## orthorhombic Hf2CuLaN4 (Cmcm, no. 63), S-for-N substitution (S_N)
ML-r2SCAN with HSE06 band edges results
remark: further charges may be stable
transition level ε(+/0) measured from the VBM: 0.99 eV